Crystal  Space group  System  Theory  Remark  Result
LiPt7(001) slab  I4/mmm  -  ML-r²SCAN  -  meta-GGA (r2SCAN) adsorption energy for *O 1.10 eV
Co2Si on AlGaN2(10-10)  -  -  ML-r²SCAN  -  interfacial energy γ 2.37 J m-2
NiS2Zr6  P-62m  single Zr ↔ Ni site swap, charge: 0  ML-r2SCAN+rVV10  -  total energy change on exchanging the positions of two nearby atoms 3.11 eV
crystalline NbZrC2–amorphous ZrO2 interface, with 4.5 interfacial O atoms per nm²  -  -  ML-r²SCAN  a learned potential made the glass; this method failed a lab check  effective workfunction Φ_eff 3.58 eV
PtGeSe4  C2/m  -  ML-r2SCAN and r2SCAN+rVV10  -  static dielectric constant ε0 18.2
CrPd2Ag  P4/mmm  -  ML-r²SCAN  -  ΔEf -0.13 eV/atom
Bi5Ga2O12  C2/m  -  ML-r²SCAN  -  bulk resistivity at room temperature 108 μΩ·cm
amorphous Si63Nb19Sr18 oxide  -  -  ML-r2SCAN+rVV10  a learned potential made the glass  ρ 3.17 g/cc
Ag2Al2Au7  P4/mmm  -  ML-r²SCAN  -  ΔEf -0.18 eV/atom
Tl2ZrTe3  P21/m  (210) surface, from the bulk band edges  ML-HSE06  -  ionization potential 4.46 eV
As6CaO18Sr6Ti(3-2-12) slab  R-3  from the bulk band edges  ML-r²SCAN  -  ionization potential 5.39 eV
NaGaThCl6  P42nm  -  ML-r2SCAN+rVV10  -  effective mass of a hole (m*h) 1.89 m₀
Cu(001) deposited on MgO(110)  -  -  ML-r2SCAN+rVV10 with HSE06 band edges  -  ΦBn 3.09 eV
F4MnZn  Pnc2  -  ML-r2SCAN+U  -  K0 101 GPa
LaAu3  Pmmn  (021) surface  ML-PBEsol  -  work function Φ 3.84 eV
strontium gallate (SrGa2O4)  Pnma  Sr_{Ga} center  ML-r2SCAN with HSE06 band edges  further charges may be stable  transition level ε(0/-) measured from the VBM 1.27 eV
TiIr6Ga5  Immm  -  ML-PBEsol  -  K0 247 GPa
AsGa2GeP3Zn(210) slab  Cm  -  ML-r2SCAN+rVV10  -  surface energy per unit area 1.04 J m-2
Cu(111) deposited on PdCoO2(01−12)  -  -  ML-r2SCAN+rVV10  this method failed a lab check  work of separation 2.11 J m-2
Co2FeY2(010) slab  Cmce  -  ML-r²SCAN  -  work function Φ 2.79 eV
MnPaSi2O8  I-4m2  -  ML-r2SCAN+U  -  predicted E_gap 0.29 eV
HgPtSc6  C2  -  ML-r2SCAN+rVV10  -  K0 77 GPa
O5Sc2Zn2(011) slab  Pnnm  from the bulk band edges  ML-HSE06  -  ionization potential 6.45 eV
ordered CsBa0.5Sr0.5PuO4(010) slab  Cc  from the bulk band edges  ML-r²SCAN  -  ionization potential 3.10 eV